Machine-learning estimates, not calculations

Compound, System, Theory, Result
β-SiC, (v_Si–Mn_i) defect complex, surrogate HSE06, E_bind (positive = bound) for v_Si^{-} + Mn_i^{0} ⇌ (v_Si-Mn_i)^{-} 3.69 eV
zinc blende Si0.5Ge0.5, "(S_Ge–H_i) defect complex, alloy with ordered site occupancy", surrogate HSE06, E_bind (positive = bound) for S_Ge^{2+} + H_i^{-} ⇌ (S_Ge-H_i)^{+} 1.45 eV